Rough figures, taken from calculations and perturbed at random.

Using approximate r2SCAN+rVV10 with HSE06 band edges, we find that the electron barrier from the lower sheet into the upper for the WSTe/W0.5Mo0.5Se2 vdW heterojunction is about 0.6 eV.
Going by approximate r2SCAN+rVV10 with HSE06 band edges, the electron barrier from the lower sheet into the upper for the SnS/WSTe vdW heterojunction should be 0.5 eV.
The approximate r2SCAN+rVV10 with HSE06 band edges functional places the electron barrier from the lower sheet into the upper for the HfS3/SnS vdW heterojunction at -1.60 eV.
With approximate r2SCAN+rVV10 with HSE06 band edges, the electron barrier from the lower sheet into the upper for SrFI on GaS is 2.13 eV.
We consider MoSeS on MoTeSe, for which the approximate r2SCAN+rVV10 with HSE06 band edges electron barrier from the lower sheet into the upper is about -0.45 eV.
Going by approximate r2SCAN+rVV10 with HSE06 band edges, the electron barrier from the lower sheet into the upper for BN on ZrNBr should be 3.74 eV.
The value we adopt for the approximate r2SCAN+rVV10 with HSE06 band edges electron barrier from the lower sheet into the upper of the SnS/HfSeS vdW heterojunction is 1.30 eV.
Next is the HfS2/PdSe2 vdW heterojunction, where approximate r2SCAN+rVV10 with HSE06 band edges puts the electron barrier from the lower sheet into the upper at about -1.1 eV.
According to approximate r2SCAN+rVV10 with HSE06 band edges, the electron barrier from the lower sheet into the upper for the LaOBr/Bi2Te3 vdW heterojunction equals 2.85 eV.
For a system consisting of the W0.75Mo0.25Te2/PtSe2 vdW heterojunction, the approximate r2SCAN+rVV10 with HSE06 band edges electron barrier from the lower sheet into the upper is about 0.4 eV.
For a system consisting of HfSSe on WSSe, the approximate r2SCAN+rVV10 with HSE06 band edges electron barrier from the lower sheet into the upper is -1.76 eV.
The value we adopt for the approximate r2SCAN+rVV10 with HSE06 band edges electron barrier from the lower sheet into the upper of the AlOCl/MoSi2N4 vdW heterojunction is 2.11 eV.
The electron barrier from the lower sheet into the upper obtained with approximate r2SCAN+rVV10 with HSE06 band edges for the SnS2/MoTe2 vdW heterojunction (remark: unreliable, as it has next to no gap) is -1.32 eV.
Going by approximate r2SCAN+rVV10 with HSE06 band edges, the electron barrier from the lower sheet into the upper for the MoSeTe/WTe2 vdW heterojunction should be about 0.42 eV.
Our approximate r2SCAN+rVV10 with HSE06 band edges estimate of the electron barrier from the lower sheet into the upper for the Sb2Te2Se/In2Se3-tet vdW heterojunction is -0.42 eV.
This section concerns WSeS on Mo0.25W0.75Se2, whose electron barrier from the lower sheet into the upper in approximate r2SCAN+rVV10 with HSE06 band edges is 0.3 eV.
Applied to the CdPSe3/WSe2 vdW heterojunction, approximate r2SCAN+rVV10 with HSE06 band edges gives the electron barrier from the lower sheet into the upper as -0.20 eV.
The value we adopt for the approximate r2SCAN+rVV10 with HSE06 band edges electron barrier from the lower sheet into the upper of PtTeSe on PtSe2 is 0.13 eV.
